# ML estimates for real and hypothetical materials (not simulated directly)

Task: estimate the ML-DFT-r2SCAN result for AlTeS2 (R-3m).
Answer: E_form -0.67 eV atom⁻¹

Task: estimate the ML-r2SCAN+rVV10 result for BiI3(0001) covered by MgB2(0001) (remark: this method failed a lab check).
Answer: separation work 0.60 J/m^2